AcCoC in P4₂/mmc, (0 0 1) surface by ML-DFT (r2SCAN) → electron work function 2.09 eV
CaAlCrO₄ in Imma, (1 3 0) surface, from the bulk band edges by ML-r2SCAN+U → ionisation energy 4.77 eV
MgGaAl11 in C2/m by ML-DFT (r2SCAN) → free-carrier plasma frequency 8.56 eV
bcc Cr, dilute Te impurity by ML-DFT (r2SCAN) → enthalpy of solution from the pure element 2.24 eV
ZrRu₂ on top of Si (111), with interfacial Al by ML-DFT (r2SCAN) → γ_int -0.41 J/m2
RbNaAgO(NO₃) in P2 by ML-GW (G₀W₀@r2SCAN) → estimated electronic band gap 3.47 eV
LiCN₂H in Pbcm by ML-DFT (r2SCAN) → ε∞ 2.70
La₆Ba₂Te₃Co in C2/m by ML-r2SCAN+rVV10 → estimated electronic band gap 0.00 eV
film of MoO₂ (10-1) (P2₁/c) on SrCl₂ (010) (Pnnm) by ML-r2SCAN+rVV10 (remark: this method failed a lab check) → interface separation energy 0.75 J/m2
MnInAlTe₄ in P3m1 by ML-r2SCAN+U+rVV10 → bulk modulus K 29.6 GPa
Ca₅Cd₃O₈ in R-3m by ML-r2SCAN+rVV10 → mh 1.81 m0
TiV₃Ni₁₂ in P4/mmm, (1 0 3) surface by ML-DFT (r2SCAN) → surface energy σ 2.44 J/m2
SrCuGaAl in R3m by ML-DFT (r2SCAN) → bulk modulus K 56 GPa
ordered BaPt₂Ge₀.₅Si₁.₅ in P-62m by ML-DFT (r2SCAN) → estimated electronic band gap 0.00 eV
a-S₃₆Sb₉Te₅₅ by ML-r2SCAN with HSE06's shift (remark: a learned potential made the glass; this method failed a lab check) → estimated optical band gap (Tauc) 0.65 eV
MnTe in P63mc, (11-20) surface by ML-DFT (r2SCAN) → surface energy σ 0.33 J/m2